Estimates for ideal, clean interfaces

Formula & Method & Remark & Result \\
\hline
cubic antiperovskite Sr3BiN (110) grown on tetragonal K2UO4 (001) & surrogate r2SCAN+rVV10 & - & work of separation (WoS) 0.66 J m⁻² \\
orthorhombic PdGe (101) grown on anticotunnite Cs2S (001) & surrogate r2SCAN+rVV10 & this method failed a lab check: work of separation & work of separation (WoS) 0.74 J m⁻² \\
R-3m PdCoO2(01-12) on Ibam Na3AgO2(011) & surrogate r2SCAN+rVV10 & this method failed a lab check: work of separation & work of separation (WoS) 1.18 J m⁻² \\
hexagonal Zr (0001) grown on α-Co2Si (001) & surrogate r2SCAN+rVV10 & - & work of separation (WoS) 4.36 J m⁻² \\
P63/mmc Zr2InN(0001) on I4/mmm In(101) & surrogate r2SCAN+rVV10 & - & work of separation (WoS) 3.24 J m⁻² \\
hexagonal WC (11-20) grown on 3C-Ag (111) & surrogate r2SCAN+rVV10 & - & work of separation (WoS) 2.63 J m⁻² \\
defect chalcopyrite ZnIn2Se4 (100) grown on tetragonal BaTiO3 (110) & surrogate r2SCAN+rVV10 & - & work of separation (WoS) 0.28 J m⁻² \\
TiSi2 (010) [Cmcm] grown on SiO2 (001) [P41212] & surrogate r2SCAN+rVV10 & this method failed a lab check: work of separation & work of separation (WoS) 2.57 J m⁻² \\
cubic KCl (100) grown on B3 AlSb (110) & surrogate r2SCAN+rVV10 & - & work of separation (WoS) 0.2 J m⁻² \\
Os (0001)/polar orthorhombic hafnia-type HfO2 (110) interface & surrogate r2SCAN+rVV10 & this method failed a lab check: a work of adhesion's change between two substrates & interfacial cleavage energy 1.93 J m⁻² \\
P63/mmc VP(10-10) on Pm-3m CoAl(100) & surrogate r2SCAN+rVV10 & - & work of separation (WoS) 4.95 J m⁻² \\
B2 NdZn (110) grown on monoclinic Mg3P2O8 (011) & surrogate r2SCAN+rVV10 & this method failed a lab check: work of separation & work of separation (WoS) 0.94 J m⁻² \\
face-centered cubic Au (111) grown on orthorhombic V6Si5 (011) & surrogate r2SCAN+rVV10 & - & work of separation (WoS) 2.78 J m⁻² \\
orthorhombic AuSn4 (010) grown on cubic SrTl (100) & surrogate r2SCAN+rVV10 & - & work of separation (WoS) 1.62 J m⁻² \\
body-centered cubic Ta (110) grown on hexagonal Hf5Al3N (0001) & surrogate r2SCAN+rVV10 & - & work of separation (WoS) 4.23 J m⁻² \\
rock-salt ThGe (100) grown on cubic TaIr3 (100) & surrogate r2SCAN+rVV10 & - & work of separation (WoS) 4.12 J m⁻² \\